Rough figures, taken from calculations and perturbed at random.

Our approximate HSE06 hybrid DFT estimate of the metastable double acceptor level (-2/-1) below E_c for a C atom occupying an Al lattice site in α-Al₂O₃ (#167) is about 1.37 eV.
Our approximate HSE06 hybrid DFT estimate of the metastable transition level (+3/+4) below E_c for a pair made of a C atom occupying an O lattice site and a Si atom occupying a Hf lattice site in polar orthorhombic HfO₂ (#29) is about 2.93 eV.
Modelling a pair made of a Mg atom occupying a Ti lattice site and a Mg atom occupying a Ti lattice site in tetragonal SrTiO₃ (#140) (remark: sensitive to the host's soft mode; the perfect host can distort, which the reference lacks; the host may rearrange around Mg_Ti–Mg_Ti(-2)) with approximate HSE06 hybrid DFT, one finds that the metastable double acceptor level (-2/-1) below E_c is about 3.29 eV.
The entry for an oxygen divacancy in monoclinic Ga₂O₃ records the approximate HSE06 hybrid DFT metastable donor ionization energy (0/+1) as 1.48 eV.
The metastable triple acceptor level (-3/-2) below E_c that approximate HSE06 hybrid DFT assigns to a pair made of a Mg atom occupying a Hf lattice site and an interstitial H atom in ferroelectric orthorhombic HfO₂ is 3.02 eV.
For reference, the approximate HSE06 hybrid DFT metastable double donor level (+1/+2) below E_c for a pair made of a C atom occupying an O lattice site and a Si atom occupying a Hf lattice site in monoclinic HfO₂ (#14) is 1.60 eV.
Applied to a pair made of a C atom occupying an Al lattice site and an Al vacancy in α-Al₂O₃ (remark: the host may rearrange around C_Al–v_Al(-7); C_Al–v_Al(-7) may not be converged), approximate HSE06 hybrid DFT gives the metastable transition level (-7/-6) below E_c as 0.7 eV.
We report the approximate HSE06 hybrid DFT metastable double acceptor level (-2/-1) below E_c for a pair made of a Ca atom occupying a Hf lattice site and a S atom occupying an O lattice site in monoclinic HfO₂ (#14) as 3.4 eV.
Evaluating the metastable double acceptor level (-2/-1) below E_c for an oxygen–titanium divacancy in tetragonal SrTiO₃ (remark: sensitive to the host's soft mode; the perfect host can distort, which the reference lacks) with approximate HSE06 hybrid DFT gives 2.5 eV.
Our approximate HSE06 hybrid DFT estimate of the metastable acceptor level (-1/0) below E_c for a pair made of a Zn atom occupying a Ga lattice site and a Ga vacancy in zincblende GaSb (remark: the host may rearrange around Zn_Ga–v_Ga(0)) is 0.54 eV.
Within approximate HSE06 hybrid DFT, the metastable double donor level (+1/+2) below E_c for Nb on Hf's site next to interstitial N in monoclinic HfO2 (P21/c) (remark: Nb_Hf–N_i can rearrange into a lower defect) comes to about 3.04 eV.
The approximate HSE06 hybrid DFT result for the metastable transition level (+3/+4) below E_c of a pair made of an Al atom occupying a Si lattice site and a B atom occupying a C lattice site in 4H-SiC is 2.58 eV.
Using approximate HSE06 hybrid DFT, we find that the metastable triple acceptor level (-3/-2) below E_c for a pair made of a Ge atom occupying a Zr lattice site and an interstitial F atom in monoclinic ZrO₂ (#14) (remark: Ge_Zr–F_i can rearrange into a lower defect) is about 1.13 eV.
